| formula | symmetry | case | theory | ionization potential (IP) [eV] |
|---|---|---|---|---|
| Ni3Fe4P6O24(1-10) surface | P-1 | from the bulk band edges | ML-r2SCAN+U | 7.83 |